Predictions of a model fitted to DFT for possibly hypothetical materials (not simulated directly).

monoclinic YSb₃S₆ in P2₁/m by ML-r²SCAN+rVV10 shifted to the HSE06 gap => direct absorption onset at α = 10 μm⁻¹ 2.56 eV